Output of a DFT surrogate for real and hypothetical materials

## Mg<sub>2</sub>SiS<sub>4</sub> (P4<sub>1</sub>22, #91)
ML-r2SCAN shifted to the HSE06 gap results
refractive index at 589 nm: 2.35

## Zn<sub>2</sub>MnTe<sub>3</sub> (Cc, #9)
ML-r2SCAN+rVV10 results
isochoric specific heat at 298 K: 0.254 J/(g K)

## Al<sub>2</sub>SiTe (I-42d, #122)
ML-r2SCAN+rVV10 and r2SCAN results
largest shear d: 4.3 pC/N

## Zr<sub>7</sub>SnN<sub>8</sub> (P3m1, #156)
ML-r2SCAN results
cohesive energy: 6.83 eV/atom